AlNb$_3$O$_6$ in P1, #1, O monovacancy; ML-DD-RSH-CAM (remark: further charges may be stable); transition level above valence band (+1/0) 0.38 eV
Sr$_2$GaAlSe$_5$ in Cmc2$_1$, #36, N-on-Se substitution; ML-DD-RSH-CAM (remark: further charges may be stable); transition level above valence band (+1/0) 1.08 eV
SrZr$_2$N$_2$S$_2$ in Immm, #71, C-on-N substitution; ML-DFT-HSE06 (remark: further charges may be stable); transition level above valence band (+1/0) 0.62 eV
K$_2$TeO$_3$ (potassium tellurate(IV)) in P$\bar{3}$, #147, Ta-on-Te substitution; ML-r2SCAN with HSE06 band edges (remark: further charges may be stable); transition level above valence band (+1/0) 3.36 eV
NaAlSe$_2$ in Pna2$_1$, #33, Se self-interstitial; ML-DFT-HSE06 (remark: further charges may be stable); transition level above valence band (+1/0) 0.58 eV
ScOBr (scandium oxide bromide) in Pmmn, #59, O monovacancy; ML-r2SCAN+rVV10 with HSE06 band edges (remark: further charges may be stable); transition level above valence band (+1/0) 3.19 eV
ScAl$_2$TlTe$_5$ in I$\bar{4}$, #82, Te monovacancy; ML-r2SCAN with HSE06 band edges (remark: further charges may be stable); transition level above valence band (+1/0) 0.92 eV
CaMgTe$_2$ in P$\bar{3}$m1, #164, Te self-interstitial; ML-DFT-HSE06 (remark: further charges may be stable); transition level above valence band (+1/0) 0.37 eV
ordered Sr$_{1.5}$Ca$_{0.5}$HfPtO$_6$ in Fm$\bar{3}$m, #225, O monovacancy; ML-DFT-HSE06 (remark: further charges may be stable); transition level above valence band (+1/0) 1.51 eV
LaCuS$_2$ in P2$_1$/c, #14, Mg-on-Cu substitution; ML-DFT-HSE06 (remark: further charges may be stable); transition level above valence band (+1/0) 2.20 eV
Cu2U3S7 in P63, Co on Cu's site; ML-r2SCAN with HSE06 band edges (remark: further charges may be stable); transition level above valence band (+1/0) 0.83 eV
SrLaMgTaO6 in Pc, O vacancy; ML-DD-RSH-CAM (remark: further charges may be stable); transition level above valence band (+1/0) 5.20 eV
La$_2$ZnAs$_2$Se$_2$O$_2$ in P1, #1, La antisite on the Zn site; ML-r2SCAN with HSE06 band edges (remark: further charges may be stable); transition level above valence band (+1/0) 0.94 eV
ZrO2 in Pca21, interstitial Mn; ML-DFT-HSE06 (remark: further charges may be stable); transition level above valence band (+1/0) 3.53 eV
NiInGaSe$_4$ in R3m, #160, Se self-interstitial; ML-r2SCAN with HSE06 band edges (remark: further charges may be stable); transition level above valence band (+1/0) 0.49 eV
MgGeN$_2$ (magnesium germanium nitride) in Pna2$_1$, #33, Ge antisite on the N site; ML-DD-RSH-CAM (remark: further charges may be stable); transition level above valence band (+1/0) 1.98 eV
PbSiO$_3$ (lead(II) metasilicate) in P4mm, #99, Gd-on-Pb substitution; ML-DFT-HSE06 (remark: further charges may be stable; 4f levels left out); transition level above valence band (+1/0) 3.25 eV
CuAl$_{31}$O$_{48}$ in R3, #146, O monovacancy; ML-r2SCAN with HSE06 band edges (remark: further charges may be stable); transition level above valence band (+1/0) 2.13 eV
MgAl$_2$C$_2$ in P$\bar{3}$m1, #164, Si-on-Al substitution; ML-DD-RSH-CAM (remark: further charges may be stable); transition level above valence band (+1/0) 2.65 eV
BN (boron nitride) in F$\bar{4}$3m, #216, S-on-N substitution; ML-DFT-HSE06 (remark: further charges may be stable); transition level above valence band (+1/0) 5.49 eV
GaP (gallium monophosphide) in F$\bar{4}$3m, #216, O-on-P substitution; ML-r2SCAN with HSE06 band edges (remark: further charges may be stable); transition level above valence band (+1/0) 1.23 eV
Sr$_7$Hf(BO$_3$)$_6$ in R$\bar{3}$, #148, Hf antisite on the Sr site; ML-DD-RSH-CAM (remark: further charges may be stable); transition level above valence band (+1/0) 6.95 eV
Hf$_2$GeO$_6$ in P$\bar{1}$, #2, La-on-Hf substitution; ML-r2SCAN with HSE06 band edges (remark: further charges may be stable); transition level above valence band (+1/0) 0.75 eV
SrMg$_3$TiN$_4$ in I4$_1$/a, #88, Nb-on-Mg substitution; ML-r2SCAN with HSE06 band edges (remark: further charges may be stable); transition level above valence band (+1/0) 3.09 eV
Ge (germanium) in Fd$\bar{3}$m, #227, Pt on a lattice site; ML-r2SCAN with HSE06 band edges (remark: further charges may be stable); transition level above valence band (+1/0) 0.15 eV
Ca$_2$Nb$_2$O$_7$ (calcium pyroniobate) in C2/m, #12, Nb antisite on the Ca site; ML-DFT-HSE06 (remark: further charges may be stable); transition level above valence band (+1/0) 4.67 eV
YCuP$_2$S$_6$ in P2$_1$, #4, Si-on-Y substitution; ML-r2SCAN+rVV10 with HSE06 band edges (remark: further charges may be stable); transition level above valence band (+1/0) 1.39 eV
Ca$_3$(AsO$_4$)$_2$ (calcium orthoarsenate) in P2$_1$/c, #14, Li-on-Ca substitution; ML-DD-RSH-CAM (remark: further charges may be stable); transition level above valence band (+1/0) 1.81 eV
BaSb$_2$O$_6$ (barium metaantimonate) in P$\bar{3}$1m, #162, Mo-on-Sb substitution; ML-r2SCAN with HSE06 band edges (remark: further charges may be stable); transition level above valence band (+1/0) 3.02 eV
Ba2GeSnP4 in I-4, P vacancy; ML-DD-RSH-CAM (remark: further charges may be stable); transition level above valence band (+1/0) 0.81 eV
Cd$_2$SiAg$_2$Te$_4$S in Pmmm, #47, P-on-Si substitution; ML-DFT-HSE06 (remark: further charges may be stable); transition level above valence band (+1/0) 0.59 eV
Cd3ZnTe4 in P-43m, Te on Cd's site; ML-DFT-HSE06 (remark: further charges may be stable); transition level above valence band (+1/0) 0.48 eV